Surrogate-model predictions

ML-estimated r2SCAN+rVV10 gives Nb$_3$Pt(100) (Pm-3n) on top of Ag(111) (Fm-3m) a work of separation of 2.8 J/m². ML-estimated r2SCAN+rVV10 gives HfIr$_3$(111) (Pm-3m) on top of BaPdS$_2$(110) (Cmcm) (remark: this method failed a lab check: work of separation) a work of separation of 2 J/m². ML-estimated r2SCAN+rVV10 predicts that SrS(100) (Fm-3m) on top of LaCuO$_2$(01-12) (R-3m) has a work of separation of 0.6 J/m². ML-estimated r2SCAN+rVV10 gives AlInAs$_2$(001) (P-4m2) [zincblende (100)] on top of GaSb(100) (F-43m) a work of separation of 1.9 J/m². ML-estimated r2SCAN+rVV10 gives YbHg(110) (Pm-3m) on top of Au(111) (Fm-3m) a work of separation of 2.5 J/m². ML-estimated r2SCAN+rVV10 gives Pd$_2$Si(0001) (P-62m) on top of ZrIr$_3$(111) (Pm-3m) a work of separation of 3.8 J/m². ML-estimated r2SCAN+rVV10 predicts that Tm(10-10) (P6$_3$/mmc) on top of SrZnO$_2$(001) (Pnma) (remark: this method failed a lab check: work of separation) has a work of separation of 3.3 J/m². ML-estimated r2SCAN+rVV10 gives ScS(100) (Fm-3m) on top of MoP(10-10) (P-6m2) a work of separation of 2.3 J/m². ML-estimated r2SCAN+rVV10 predicts that R-3m Bi(0001) on Fm-3m Ag(100) has a work of separation of 1 J/m². ML-estimated r2SCAN+rVV10 gives Pt$_2$Si$_3$(0001) (P6$_3$/mmc) on top of Pt$_3$Ge$_2$(100) (Pnma) a work of separation of 3.2 J/m². ML-estimated r2SCAN+rVV10 predicts that Pnnm OsSb2(110) on P63/mmc Al5C3N(0001) has a work of separation of 0.6 J/m². ML-estimated r2SCAN+rVV10 predicts that CaAg(001) (Cmcm) on top of RuO$_2$(100) (P4$_2$/mnm) has a work of separation of 2.9 J/m². ML-estimated r2SCAN+rVV10 predicts that P-31m Ta2N(10-10) on P4/mmm PdHg(110) has a work of separation of 2.7 J/m². ML-estimated r2SCAN+rVV10 gives Hf$_3$Ge(100) (P4$_2$/n) on top of Pd$_7$Se$_2$(10-1) (P2$_1$/c) a work of separation of 4.6 J/m². ML-estimated r2SCAN+rVV10 gives PrH$_2$(110) (Fm-3m) on top of Nb$_3$Sn(100) (Pm-3n) a work of separation of 2.1 J/m². ML-estimated r2SCAN+rVV10 gives Fm-3m InTe(111) on P63/mmc Ru(0001) a work of separation of 2.1 J/m². ML-estimated r2SCAN+rVV10 predicts that B$_6$As(10-11) (R-3m) on top of Ba$_2$BiSbO$_6$(11-20) (R-3) has a work of separation of 2.6 J/m². ML-estimated r2SCAN+rVV10 gives Cu(100) (Fm-3m) on top of Rb$_2$S(110) (Fm-3m) (remark: this method failed a lab check: work of separation) a work of separation of 0.8 J/m². ML-estimated r2SCAN+rVV10 gives a film of Mo(110) on HfO$_2$(110) (polar orthorhombic hafnia type) (remark: this method failed a lab check: a work of adhesion's change between two substrates) a work of separation of 2 J/m². ML-estimated r2SCAN+rVV10 predicts that WN(0001) (P-6m2) on top of ZrB$_{12}$(111) (Fm-3m) has a work of separation of 6.8 J/m². ML-estimated r2SCAN+rVV10 predicts that SrAg$_5$(0001) (P6/mmm) on top of HgF$_2$(111) (Fm-3m) (remark: this method failed a lab check: work of separation) has a work of separation of 2.8 J/m². ML-estimated r2SCAN+rVV10 predicts that Pd$_3$Te$_2$(021) (Cmcm) on top of CrB(021) (Cmcm) has a work of separation of 3.1 J/m². ML-estimated r2SCAN+rVV10 gives a film of Rh(111) on W5Si3-structured W$_5$Si$_3$(101) (remark: this method has passed no lab check, and failed one on pairs that react) a work of separation of 5.4 J/m². ML-estimated r2SCAN+rVV10 gives Pm-3m TmIn3(100) on I4/mmm In(001) a work of separation of 1.7 J/m².